amorphous Cu65Nb35 oxide was studied in ML-r2SCAN (remark: a learned potential made the glass), where its static relative permittivity εr equals 18.9. Within ML-r2SCAN, amorphous La38Ga35Nb18Zr9 oxide (remark: a learned potential made the glass) is found to have a static relative permittivity εr of 19.8. amorphous Si43Ta41Ca16 oxide was studied in ML-r2SCAN (remark: a learned potential made the glass), where its static relative permittivity εr equals 9.9. amorphous Ge23Sb2Te67Si8 was studied in ML-r2SCAN (remark: a learned potential made the glass), where its static relative permittivity εr equals 22.5. non-crystalline Si₂₃.₇Ti₁₄.₅O₃₂.₁N₂₉.₆ was studied in ML-r2SCAN (remark: a learned potential made the glass), where its static relative permittivity εr equals 12.6. Within ML-r2SCAN, amorphous Si48W42Zr10 oxynitride with 28% N (remark: a learned potential made the glass) is found to have a static relative permittivity εr of 9.5. Within ML-r2SCAN, non-crystalline germanium-silicon-tellurium (15 at.% Ge, 22 at.% Si and 63 at.% Te) (remark: a learned potential made the glass) is found to have a static relative permittivity εr of 14.3. amorphous Nb64Al36 oxide was studied in ML-r2SCAN (remark: a learned potential made the glass), where its static relative permittivity εr equals 16.0. non-crystalline Si₁₉.₃La₁₀.₄Al₆.₄Nb₄O₃₁.₇N₂₈.₁ was studied in ML-r2SCAN (remark: a learned potential made the glass), where its static relative permittivity εr equals 14.7. non-crystalline indium-silicon-tellurium-selenium (5 at.% In, 22 at.% Si, 51 at.% Te and 22 at.% Se) was studied in ML-r2SCAN (remark: a learned potential made the glass), where its static relative permittivity εr equals 11.8. non-crystalline Si₃₃Ca₃.₃O₅₂.₉N₁₀.₈ was studied in ML-r2SCAN (remark: a learned potential made the glass), where its static relative permittivity εr equals 5.39. Within ML-r2SCAN, non-crystalline B₃₀.₃Si₈.₁O₆₁.₆ (remark: a learned potential made the glass) is found to have a static relative permittivity εr of 3.64. Within ML-r2SCAN, amorphous Al72Si28 oxynitride with 8% N (remark: a learned potential made the glass) is found to have a static relative permittivity εr of 7.5. Within ML-r2SCAN, non-crystalline Si₂₃Na₉.₆Al₃.₄P₂.₃O₆₁.₇ (remark: a learned potential made the glass) is found to have a static relative permittivity εr of 5.15. Within ML-r2SCAN, amorphous Si63B23Al14 oxide (remark: a learned potential made the glass) is found to have a static relative permittivity εr of 3.99. non-crystalline P₁₈.₅Hf₈.₃Mg₅.₁O₆₈.₁ was studied in ML-r2SCAN (remark: a learned potential made the glass), where its static relative permittivity εr equals 7.14. amorphous Zn53In19Sn17Hf11 oxide was studied in ML-r2SCAN (remark: a learned potential made the glass), where its static relative permittivity εr equals 15.4. Within ML-r2SCAN, amorphous Ta64Ge20W16 oxide (remark: a learned potential made the glass) is found to have a static relative permittivity εr of 14.3. non-crystalline Nb₂₀.₆Bi₁₁.₁O₆₈.₃ was studied in ML-r2SCAN (remark: a learned potential made the glass), where its static relative permittivity εr equals 27.6. Within ML-r2SCAN, amorphous Si94Ta6 oxynitride with 68% N (remark: a learned potential made the glass) is found to have a static relative permittivity εr of 7.9. non-crystalline Ga₂₉.₅Y₆.₃Zr₃.₅O₆₀.₇ was studied in ML-r2SCAN (remark: a learned potential made the glass), where its static relative permittivity εr equals 13.5. non-crystalline Si₂₉.₅Ca₂.₈B₂.₄O₆₅.₃ was studied in ML-r2SCAN (remark: a learned potential made the glass), where its static relative permittivity εr equals 4.49. Within ML-r2SCAN, non-crystalline silicon-arsenic-tellurium (32 at.% Si, 35 at.% As and 33 at.% Te) (remark: a learned potential made the glass) is found to have a static relative permittivity εr of 13.6. Within ML-r2SCAN, non-crystalline silver-selenium (42 at.% Ag and 58 at.% Se) (remark: a learned potential made the glass) is found to have a static relative permittivity εr of 21.5.